Machine-learning estimates, not calculations

We ran ML-HSE06 hybrid DFT on Ge on Si's site next to Mn on C's site in 3C-SiC (F-43m) and found that its complex binding energy for neutral pair from neutral constituents (positive means attraction) is 0.15 eV. We ran estimated r2SCAN meta-GGA on Mn interstitial migration in bixbyite In₂O₃ (q = 0) and found that its migration barrier is 0.64 eV.